Task: estimate the ML-r2SCAN meta-GGA result for ZrTaN in P4/nmm.
Answer: bulk resistivity at room temperature 21.9 uOhm cm

Task: estimate the ML-r2SCAN meta-GGA result for V14Zn3Pd12Rh21 in Cmmm.
Answer: bulk resistivity at room temperature 47 uOhm cm

Q: What does ML-r2SCAN meta-GGA give for Cr3Mn2Ge3C in P63/mcm?
A: The bulk resistivity at room temperature is 87 uOhm cm.

Q: What does ML-r2SCAN meta-GGA give for Y5Pt3 in P4/nmm?
A: The bulk resistivity at room temperature is 152 uOhm cm.

Q: What does ML-PBEsol + SOC give for Sc3V11C12 in C2/m?
A: The bulk resistivity at room temperature is 59 uOhm cm.

Task: estimate the ML-r2SCAN meta-GGA result for Y5InGe2Te6 in Pbcm.
Answer: bulk resistivity at room temperature 67 uOhm cm

Task: estimate the ML-r2SCAN meta-GGA result for Mn2InN in P63/mmc.
Answer: bulk resistivity at room temperature 55 uOhm cm

Task: estimate the ML-r2SCAN meta-GGA result for Y2Sc2Ge2C in I4/mmm.
Answer: bulk resistivity at room temperature 64 uOhm cm

Q: What does ML-PBEsol + SOC give for Fe2Pd3 in P63/mcm?
A: The bulk resistivity at room temperature is 5.8 uOhm cm.

Q: What does ML-r2SCAN meta-GGA give for Mo2Cr4Al3C3 in C2/c?
A: The bulk resistivity at room temperature is 74 uOhm cm.

Task: estimate the ML-DFT (PBEsol) result for EuGa2La2 in I4/mmm.
Answer: bulk resistivity at room temperature 99 uOhm cm

Q: What does ML-DFT (PBEsol) give for HfCrC in P-62m?
A: The bulk resistivity at room temperature is 52 uOhm cm.

Q: What does ML-DFT (PBEsol) give for MnBa7 in R-3m?
A: The bulk resistivity at room temperature is 95 uOhm cm.

Task: estimate the ML-r2SCAN meta-GGA result for Zr5PtGa2 in I4/mcm.
Answer: bulk resistivity at room temperature 141 uOhm cm

Task: estimate the ML-r2SCAN meta-GGA result for V6CrAl in Pm-3.
Answer: bulk resistivity at room temperature 67 uOhm cm

Q: What does ML-DFT (PBEsol) give for Hf2Zr4CuNi5 in Cmmm?
A: The bulk resistivity at room temperature is 53 uOhm cm.

Q: What does ML-r2SCAN meta-GGA give for Ho3Cu4Si4 in C2/m?
A: The bulk resistivity at room temperature is 22.1 uOhm cm.

Task: estimate the ML-r2SCAN meta-GGA result for Mn5Cd3Ni10Te12 in Pmmm.
Answer: bulk resistivity at room temperature 70 uOhm cm

Q: What does ML-r2SCAN meta-GGA give for Ru2PdAl3 in Pc?
A: The bulk resistivity at room temperature is 9.4 uOhm cm.

Q: What does ML-DFT (PBEsol) give for ZrY in P63/mmc?
A: The bulk resistivity at room temperature is 66 uOhm cm.

Q: What does ML-DFT (PBEsol) give for SnPt2 in Pc?
A: The bulk resistivity at room temperature is 21.3 uOhm cm.

Task: estimate the ML-r2SCAN meta-GGA result for Sc6TaC2N5 in I4mm.
Answer: bulk resistivity at room temperature 31.0 uOhm cm

Q: What does ML-r2SCAN meta-GGA give for Mn3Ga8IrRh2 in Immm?
A: The bulk resistivity at room temperature is 48 uOhm cm.

Task: estimate the ML-r2SCAN meta-GGA result for AuGeS in P321.
Answer: bulk resistivity at room temperature 72 uOhm cm

Task: estimate the ML-PBEsol + SOC result for La5Y3Ge3BiRh5 in Pnma.
Answer: bulk resistivity at room temperature 191 uOhm cm

Q: What does ML-r2SCAN meta-GGA give for NiCu7 in Fm-3m?
A: The bulk resistivity at room temperature is 2.78 uOhm cm.

Task: estimate the ML-r2SCAN meta-GGA result for NiCu4Sb2 in R-3m.
Answer: bulk resistivity at room temperature 17.7 uOhm cm

Task: estimate the ML-r2SCAN meta-GGA result for ScNi4As2 in P42/mnm.
Answer: bulk resistivity at room temperature 36.8 uOhm cm

Q: What does ML-DFT (PBEsol) give for Ti3NbZn8 in P3m1?
A: The bulk resistivity at room temperature is 61 uOhm cm.

Q: What does ML-r2SCAN meta-GGA give for Ni5Mg3 in Cmcm?
A: The bulk resistivity at room temperature is 13.6 uOhm cm.

Q: What does ML-r2SCAN meta-GGA give for La3Ga9Cu6Ni3Ge5 in Pmmm?
A: The bulk resistivity at room temperature is 28.6 uOhm cm.

Q: What does ML-r2SCAN meta-GGA give for Sc3Ge2Te in Immm?
A: The bulk resistivity at room temperature is 26.6 uOhm cm.